Predictions of a model fitted to DFT for possibly hypothetical materials (not first-principles results)

At the ML-r2SCAN level, tetragonal HfTa3Nb4 (space group #123) shows an estimated band gap of 0.00 eV.

At the ML-r2SCAN level, the (001) surface of UO2(SeO4) (space group P21/c) shows an E_surf of 0.24 J/m².

At the ML-r2SCAN+rVV10 level, orthorhombic La2USe5 (space group #62) shows a conduction-band effective mass of 1.55 m0.

According to ML-r2SCAN+rVV10, a neutral missing Ag atom in orthorhombic Ag5SbS4 (space group #71) (Ag-rich conditions) has an E_f of 0.09 eV.

According to ML-HSE06, glassy tantalum germanium oxynitride (Ge/(Ta+Ge) = 0.29, N/(N+O) = 0.17) (remark: a learned potential made the glass) has an estimated band gap (tail states included) of 3.69 eV.

According to ML-r2SCAN, an amorphous SiO2/HfO2 stack with an oxide layer whose cations are 75% tungsten and 25% scandium (remark: a learned potential made the glass; this method failed a lab check; the HfO2 is largely crystalline) has a shift in threshold voltage of -0.156 V.

According to ML-r2SCAN+rVV10, rock salt-structured ZrC(001) covered by Pt(001) (remark: this method failed a lab check) has a work of separation (WoS) of 3.69 J/m².

At the ML-r2SCAN+rVV10 with HSE06 band edges level, M′-fergusonite-structured YTaO4(−111) covered by Mo(110) shows an n-type SBH of 1.55 eV.

According to ML-r2SCAN+rVV10, amorphous Si78Y22 oxide (remark: a learned potential made the glass) has a mass density ρ_m of 2.93 g/cc.

According to ML-r2SCAN+rVV10, the HfS2 homobilayer (remark: this method failed a lab check) has an interlayer separation energy of 0.273 J/m².

At the ML-r2SCAN level, the (01-12) surface of Ga4BiCu3 (space group R3m) shows an E_surf of 0.57 J/m².

According to ML-r2SCAN, a neutral missing Nb atom in cubic NbCoSn (space group #216) (Nb-rich conditions) has an E_f of 4.15 eV.

According to ML-r2SCAN+rVV10, the Ni2SbS2 homobilayer (remark: this method failed a lab check) has an interlayer separation energy of 0.500 J/m².

According to ML-r2SCAN+rVV10 with HSE06 band edges, fluorite-structured SrF2(111) covered by Co(0001) has an n-type SBH of 3.45 eV.

According to ML-r2SCAN, tetragonal K4Ca3H10 (space group #139) has an effective mass of a hole (m*_h) of 3.13 m0.

According to ML-r2SCAN+rVV10, the GeO homobilayer (remark: this method failed a lab check) has an interlayer separation energy of 0.439 J/m².

According to ML-r2SCAN+rVV10 with HSE06 band edges, Pm-3m SmRh(100) on P-4m2 InGaP2(100) [zincblende (110)] (remark: this method failed a lab check; 4f levels left out) has an n-type SBH of 0.89 eV.

According to ML-HSE06, GdAl7O12 (space group C2/c) has an ε_inf of 3.13.

At the ML-r2SCAN+rVV10 level, the monoclinic Ba2MgAsP(001) surface (space group #11) (from the bulk band edges) shows an IP of 2.53 eV.

At the ML-r2SCAN+rVV10 level, glassy Hf0.76P0.24O2.12 (remark: a learned potential made the glass) shows a Young's modulus (Y) of 112 GPa.

At the ML-r2SCAN level, La3Sn7 on GaN(0001) shows a γ_int of 0.96 J/m².

At the ML-r2SCAN+rVV10 with HSE06 band edges level, the Hf(0001)/SnS2 monolayer contact (remark: this method failed a lab check) shows an n-type SBH of 1.11 eV.

At the ML-r2SCAN level, the (170) surface of MnRu5Ga6 (space group Immm) shows a WF of 4.64 eV.

According to ML-r2SCAN, Sc7TaW12O48 (space group P1) has an effective mass of a hole (m*_h) of 8.8 m0.